cubic RbH(100)/tetragonal TmOI(001) interface / ML-r2SCAN+rVV10 with HSE06 band edges (remark: 4f levels left out) / valence offset (film less substrate) 2.34 eV